Approximate values from a learned model for known or invented materials (not first-principles results):

| compound | space group | theory | remark | result |
|---|---|---|---|---|
| GeMoO₅ | P4/n | ML-HSE06 | - | estimated band-gap energy (incl. SOC) 3.97 eV |
| Mg6SiGeRu4 | Pmm2 | ML-r2SCAN | probably metallic, and in good metals electrons carry most of the heat | lower limit of lattice thermal conductivity 1.03 W m-1 K-1 |
| Np2VSe6 | R-3m | ML-r2SCAN+rVV10 | - | Im ε_inter at ħω = 1.5 eV 7.0 |
| YHf₃O₃N₃ | R3̄ | ML-r2SCAN | - | elastic constant C13 118 GPa |